Estimates, from a fitted model

For each compound: ML-estimated thermal conductivity κ [W/(cm K)]; ML-estimated formation enthalpy [eV per atom]; ML-estimated shear modulus G [GPa]
MnAs₂ | 0.0477 -0.27 53
MgScSn | 0.110 -0.59 39.9
ZnAg₂GeSe₄ | 0.0059 -0.39 16.9
Pd₀.₅Cu₀.₅F₂ (space group Fm3̄m) | 0.0321 -1.73 23.7
Y₃Se₄O₁₂F | 0.0173 -2.28 25.5
DyScCu₂S₄ | 0.0128 -1.56 37.3
InSnTe₃ | 0.0056 -0.28 12.9
Cs₅AgSb₂ | 0.00486 -0.50 6.1
NaY₀.₉₈Er₀.₀₂F₄ | 0.0456 -4.02 33.7
LaLi₀.₃₁₂₅Cu₀.₉₃₇₅As₂ | 0.069 -0.94 39.9
LiGa₂TlSe₄ | 0.0092 -0.81 15.9
Eu2Si2O7 | 0.0499 -3.37 54
Sn₃H₂S₂F₄ (space group P2₁/c) | 0.0090 -1.40 9.9
Ba₀.₀₇Cd₀.₉₃Te (space group F4̄3m) | 0.0189 -0.58 13.1
Te₆Mn₃Ge₂ | 0.0160 -0.34 14.5
Zr₀.₇₈Ti₀.₂₂CoSb (space group F4̄3m) | 0.117 -0.75 80